Machine-learning estimates, not calculations

1. α-Al2O3, N at a site normally held by O paired with a single In atom replacing Al at nearest-neighbour distance: estimated HSE06 (remark: shallow levels aren't counted) thermodynamic charge transition level (+3/+1) from the valence band 1.02 eV
2. CuAu-I ordered InGaAs2, missing As atom beside Zr substituting for In, an ordered alloy: estimated HSE06 (remark: shallow levels aren't counted) position of the +1/0 level above the VBM 0.45 eV